Estimates from a network trained on simulations for real and hypothetical materials (not first-principles results).

amorphous Ge34Si20Se46 / ML-r2SCAN+rVV10 (remark: a learned potential made the glass) / formation energy: -0.14 eV/atom
stannite Cu2CdSnTe4 / ML-r2SCAN+rVV10 / mean linear thermal expansion at 300 K: 8.7 ppm/K
orthorhombic Cu2BiIrRh2O12 [Cmce] / ML-DFT-HSE06 / predicted band gap: 0.00 eV
tetragonal Y2Bi2TeSeS [P4mm] / ML-DFT-r2SCAN / resistivity at 300 K: 28.8 μΩ cm